A fitted model's guesses for real and hypothetical materials (not calculations)

ScPd8Te2 (001) surface [Immm, #71] | ML-DFT-r2SCAN | surface energy 0.70 J/m2
amorphous Nb58Zr23Ge19 oxide | ML-r2SCAN+rVV10 (remark: a learned potential made the glass) | formation energy -2.82 eV/atom
MgNbO4 (110) surface [I4_1, #80] | ML-DFT-r2SCAN | surface energy 0.65 J/m2
cubic HfN(100)/tetragonal OsAl2(001) junction | ML-r2SCAN+rVV10 (remark: this method failed a lab check) | work of separation 2.67 J/m²